Estimated by a model fitted to DFT

Formula; Symmetry; Case; Functional; Result
cubic BN; -; complex of Cu in place of one B atom and a W_B substitution; ML-predicted HSE06; binding energy (positive if they attract) (between neutral defects) 5.83 eV
wurtzite AlN; -; nearest-neighbor pair of a Na_i interstitial and a K_i interstitial; ML-predicted HSE06; binding energy (positive if they attract) (between neutral defects) 1.44 eV
zincite (ZnO); -; Zr on Zn's site next to interstitial Be; ML-estimated HSE06; complex binding energy for total charge +2 -0.76 eV
α-Al2O3; -; Nb at an Al site beside substitutional Ag on the Al sublattice; ML-predicted HSE06; binding energy (positive if they attract) (Ag_Al(-2) + Nb_Al(+1) → Ag_Al–Nb_Al(-1)) 1.2 eV
crystalline InGaZnO4, with Ga and Zn ordered in rows; -; Mg on Zn's site next to Na on In's site; surrogate HSE06; neutral-state association energy 0.04 eV
β-Ga2O3; -; La replacing a Ga atom beside Hf in place of one Ga atom; estimated HSE06; Fermi-level-dependent binding energy at the host's own trapped hole's level -0.13 eV
CuAu-I ordered InGaAs2; P-4m2; F_As-Zn_Ga pair, an ordered alloy; estimated HSE06; pair binding energy for a Fermi level at the valence band's top 1.06 eV
4H-SiC; P63mc; nearest-neighbour pair of interstitial Na and the Si interstitial; ML-HSE06; defect-pair binding energy for Na_i(+1) + Si_i(0) → Na_i–Si_i(+1) 0.63 eV
zinc-blende GaAs; -; first-neighbour pair formed by an extra Cr atom between lattice sites and an interstitial K atom; ML-predicted HSE06; neutral-state association energy 0.26 eV
rutile GeO2; P42/mnm; first-neighbour pair formed by the O monovacancy and the Lu_Ge substitutional defect; ML-predicted HSE06; binding energy at E_F = the valence band's top 0.72 eV
monoclinic ZrO2; -; interstitial Mn next to the Sn_Zr substitutional defect; estimated HSE06; E_B (neutral) 0.31 eV
cubic Sc2O3; Ia-3; nearest-neighbor pair of tellurium at an oxygen site and cadmium on the scandium site; estimated HSE06; binding energy (positive if they attract) (Cd_Sc(-1) + Te_O(+2) → Cd_Sc–Te_O(+1)) 1.4 eV
monoclinic HfO2; -; single Sr atom replacing Hf adjacent to substitutional Al on the Hf site; ML-HSE06; binding energy (positive if they attract) (between neutral defects) 1.73 eV
diamond cubic Si; Fd-3m; Mn_i defect as a nearest neighbour of a single Cu interstitial; ML-HSE06; binding energy (positive if they attract) (Cu_i(+1) + Mn_i(0) → Cu_i–Mn_i(+1)) 0.54 eV
molybdenite (MoS2); P63/mmc; nearest-neighbor pair of a lithium interstitial and a rhenium atom occupying a molybdenum site; surrogate HSE06; charge-neutral pair binding energy -0.05 eV
wurtzite GaN; -; Ta_Ga-W_Ga pair; surrogate HSE06; neutral binding energy 0.76 eV
Si2N2O; Cmc21; Sc substituting for Si immediately neighbouring S substituting for O; ML-HSE06; binding energy associated with S_O(0) + Sc_Si(0) → S_O–Sc_Si(0) 1.51 eV
zinc-blende InP; -; Cd_In-Sr_In pair; ML-HSE06; binding energy (positive if they attract) (Cd_In(-1) + Sr_In(-1) → Cd_In–Sr_In(-2)) -0.26 eV
zinc-blende CdTe; -; 1NN complex of one Mg atom in place of a host Cd atom with one Be atom in place of a host Cd atom; estimated HSE06; binding energy at E_F = the valence band's top 0.06 eV
rhombohedral LaAlO3; R-3c; Zr_La-V_La pair; ML-estimated HSE06; binding energy with the Fermi level at mid-gap 0.64 eV
wurtzite BeO; -; nearest-neighbor pair of the O vacancy and W substituting for Be; ML-predicted HSE06; binding energy (positive if they attract) (W_Be(+2) + v_O(+1) → W_Be–v_O(+3)) 0.4 eV
Hf0.5Zr0.5O2 in hafnia's polar orthorhombic form, with Hf and Zr in alternate (001) planes; -; Ti_Zr substitutional defect in the first coordination shell of the B_Hf substitutional defect; ML-estimated HSE06; charge-neutral pair binding energy 0.31 eV
beta-Si3N4; -; Si monovacancy next to substitutional Ga on the Si site; ML-predicted HSE06; binding energy (positive if they attract) (Fermi level at the conduction band's bottom) -1.81 eV
α-quartz SiO2; P3221; complex of the B_Si substitutional defect and one Ca atom in place of a host Si atom at nearest-neighbour separation; estimated HSE06; association energy for B_Si(0) + Ca_Si(0) → B_Si–Ca_Si(0) 2.48 eV
zircon-type HfSiO4; -; N_O-Ti_Si complex; ML-estimated HSE06; binding energy for all-neutral constituents 0.18 eV
fluorite CaF2; -; Re_Ca-Co_i pair; surrogate HSE06; binding energy (positive if they attract) (Fermi level at mid-gap) 0.4 eV
SiGe, ordered as zinc blende (the real alloy is random); -; extra, interstitial manganese atom beside nitrogen replacing a silicon atom; surrogate HSE06; E_B (neutral) 1.81 eV
cubic In2O3; -; interstitial Cl atom with a vacancy on the In sublattice as its nearest neighbour; ML-predicted HSE06; complex binding energy with E_F at the conduction band's bottom 2.46 eV
zinc-blende ZnS; F-43m; extra Li atom between lattice sites with a single H interstitial as its nearest neighbour; ML-predicted HSE06; binding energy with pair and constituents neutral 2.73 eV
zinc-blende GaP; F-43m; interstitial nickel beside a magnesium atom occupying a gallium site; ML-predicted HSE06; association energy for Mg_Ga(-1) + Ni_i(+2) → Mg_Ga–Ni_i(+1) 1.04 eV
zircon, ZrSiO4; -; Ga on Si's site next to Na on Si's site; surrogate HSE06; reaction energy gain for Ga_Si(0) + Na_Si(+2) → Ga_Si–Na_Si(+2) 0.55 eV